Within ML-DFT-r2SCAN, a (011)-oriented surface of thallium palladium fluoride TlPd<sub>2</sub>F<sub>5</sub> [Imma] is found to have an ionization potential (IP) of 5.8 eV.
The (100) surface of Sr2YFeO5 [Cmc21] was studied in ML-DFT-r2SCAN, where its ionization potential (IP) equals 4.0 eV.
A (110)-oriented surface of radium zinc oxide RaZn<sub>2</sub>O<sub>3</sub> [Cmc2<sub>1</sub>] was studied in ML-DFT-PBEsol, where its ionization potential (IP) equals 3.9 eV.
The (116) surface of Ba2MnF6 [I4/mmm] was studied in ML-r2SCAN+U, where its ionization potential (IP) equals 5.1 eV.
A (100)-oriented surface of strontium palladium vanadium oxide SrPdV<sub>2</sub>O<sub>7</sub> [P-1] was studied in ML-DFT-r2SCAN, where its ionization potential (IP) equals 5.8 eV.
Within ML-DFT-r2SCAN, the (110) surface of BeZnGe2N4 [Pna21] is found to have an ionization potential (IP) of 5.5 eV.
Within ML-DFT-r2SCAN, the (150) surface of Ac(CN2)F [Cmcm] is found to have an ionization potential (IP) of 5.1 eV.
A (101)-oriented surface of GdBaSe<sub>2</sub>F [Pnma] was studied in ML-DFT-r2SCAN, where its ionization potential (IP) equals 5.1 eV.
The (210) surface of POAs [Ima2] was studied in ML-DFT-r2SCAN, where its ionization potential (IP) equals 5.7 eV.
Within ML-DFT-r2SCAN, a (001)-oriented surface of RhTiTa<sub>2</sub>YO<sub>10</sub> [P2<sub>1</sub>/c] is found to have an ionization potential (IP) of 5.7 eV.
Within ML-r2SCAN+rVV10, a (130)-oriented surface of SrGe<sub>2</sub>S<sub>3</sub> [Immm] is found to have an ionization potential (IP) of 4.3 eV.
A (11-20)-oriented surface of SrBaPF [P6<sub>3</sub>mc] was studied in ML-DFT-r2SCAN, where its ionization potential (IP) equals 2.8 eV.